Surrogate-model predictions

zinc-blende ZnTe, As on Zn's site next to F on Te's site | ML-predicted HSE06 | reaction energy gain for As_Zn(-1) + F_Te(+1) → As_Zn–F_Te(0): 1.17 eV
diamond, C monovacancy directly beside an interstitial F atom | ML-predicted HSE06 | defect-pair binding energy for v_C(0) + F_i(-1) → v_C–F_i(-1): 4.2 eV
α-Al2O3, complex of a C atom occupying an O site and P at an Al site | ML-HSE06 | energy gain upon C_O(0) + P_Al(+2) → C_O–P_Al(+2): 1.55 eV
2H-MoS2, single Cu atom replacing Mo and interstitial Na side by side | ML-estimated HSE06 | binding energy (attraction positive) for Cu_Mo(-1) + Na_i(+1) → Cu_Mo–Na_i(0): 0.66 eV
diamond cubic Si, interstitial Co next to interstitial Na | estimated HSE06 (remark: shallow levels aren't counted) | +1/0 level, VBM-referenced: 1.02 eV
InGaAs2, Cr_int, q = +2, ordered zinc-blende | ML-predicted r2SCAN | hopping barrier for long-range diffusion: 0.6 eV
α-quartz SiO2, single Cu interstitial immediately neighbouring an interstitial K atom | ML-predicted HSE06 (remark: shallow levels aren't counted) | ε(+2/0) measured down from the conduction band edge: 3.35 eV
zinc-blende CdTe, 0 state of the He interstitial | ML-r2SCAN | activation energy for migration: 0.56 eV
bulk 2H-WS2, complex of an extra, interstitial Mn atom and an extra, interstitial W atom | estimated HSE06 | binding energy (positive if they attract) (between neutral defects): 1.86 eV
β-Ga2O3 [C2/m], potassium on the gallium site beside hafnium on the gallium site | estimated HSE06 | charge-neutral pair binding energy: 3.39 eV
sinoite (Si2N2O), In on Si's site next to N on O's site | surrogate HSE06 | E_B (neutral): 0.94 eV
4H-SiC, nearest-neighbour configuration of substitutional B on the Si site and a single Se atom replacing Si | surrogate HSE06 (remark: shallow levels aren't counted) | +1/0 ionization level above the VBM: 2.36 eV